RhNi5Zn2 (space group I4/mmm)
functional: ML-r2SCAN meta-GGA
heat of formation: -0.11 eV/atom